Approximate values: calculated results with some random noise added.

With exchange and correlation described by approximate HSE06, the metastable (2-/-) charge transition level above the VBM for Hf-site In paired with Hf-site Lu (In_Hf–Lu_Hf) in m-HfO2 is about 0.81 eV.
For the segregation free energy at grain boundaries (ΔF_seg) of barium in aluminum at 450 K, approximate r2SCAN yields about -2.5 eV.
The approximate HSE06 result for the binding energy of the complex for neutral pair from neutral constituents (positive if bound) of N on O's site next to a vacancy of O in HfSiO4 (I41/amd) is about 1.0 eV.
For Mg-site Ga paired with a vacancy on the Mg sublattice (Ga_Mg–V_Mg) in MgO (magnesium oxide), approximate HSE06 gives the binding energy of the complex for neutral pair from neutral constituents (positive if bound) as 5.35 eV.
